None of the values below was calculated or measured; each is a machine-learned estimate of what the named method would yield. Some random noise has been added.

If ML-predicted r²SCAN is used for Ag(001) on ZrN(001) with sulfur at 1 monolayer coverage between them (remark: not checked against measurements), the resulting work of separation (relaxed, with the impurity staying on whichever surface gives the lower energy) is 0.7 J/m2.
With ML-predicted r²SCAN+rVV10, the separation energy per unit area (after relaxation, impurity kept on the side that minimizes the energy) for Ir(111) bonded to Ru-terminated RuSi(111) with 2.3 atoms/nm² of carbon in between (remark: this method has passed no lab check, and failed one on pairs that react) is about 3.6 J/m2.
The pairing energy (positive if bound) for neutral pair from neutral constituents that ML-predicted HSE06 assigns to a complex of a Cl atom occupying a N lattice site and a Se atom occupying a N lattice site in wurtzite GaN is 0.2 eV.
Here the binding energy (neutral defects, > 0 is attractive) for a pair made of Li replacing Ge and a Si monovacancy in zinc-blende SiGe (ordered alloy structure) is given by ML-predicted HSE06 as 2.0 eV.
Turning to a pair made of substitutional Cd on the Si site and substitutional Ga on the Ge site in zinc-blende Si0.5Ge0.5 (ordered alloy phase), the ML-predicted HSE06 binding energy (positive if they attract) (between neutral defects) amounts to 0.41 eV.
The table lists the ML-predicted r²SCAN+rVV10 separation energy per unit area (after relaxation, impurity kept on the side that minimizes the energy) for Nb(110) on LiF(110) with 7.5 oxygen atoms per square nanometre between them (remark: this method failed a lab check: a work of adhesion's change between two substrates) as 0.50 J/m2.
Checked the ML-predicted r²SCAN+rVV10 relaxed work of separation (cost per unit area of detaching the film, with the impurity on the more favourable face) for NiAl(110) bonded to baddeleyite-structured HfO2(111) with 0.50 ML of hydrogen in between (remark: this method failed a lab check: a work of adhesion's change between two substrates) and got 1.3 J/m2.
For the relaxed separation work for the Au(001)/MoB2(10-14) interface after the addition of zirconium impurities at 7.1e14 cm⁻² (remark: this method has passed no lab check, and failed one on pairs that react), the ML-predicted r²SCAN+rVV10 value is 3.8 J/m2.
In the ML-predicted HSE06 description of the vacancy–scandium complex (V(O)–Sc(Al)) in alpha-Al2O3 (R-3c), the pairing energy for neutral pair from neutral constituents (positive if bound) is about -0.02 eV.
With the ML-predicted r²SCAN functional, the interface segregation energy (lowest-energy interface site minus semiconductor bulk site) for platinum at an interstitial site at the junction of Re2P (relaxed from COD 9009204) and Si(100) (remark: an idealized interface) works out to -2.37 eV.
With ML-predicted r²SCAN+rVV10, the impurity-modified work of separation for W(110) bonded to Al2SiO5(001) with 2/3 ML of hydrogen in between (remark: this method failed a lab check: a work of adhesion's change between two substrates) is about 1.08 J/m2.
Property: bulk-to-interface segregation energy; system: tin at a site normally held by Si at the Si(110) face beneath a layer of NiGe (remark: an idealized interface); ML-predicted r²SCAN value: -0.1 eV.
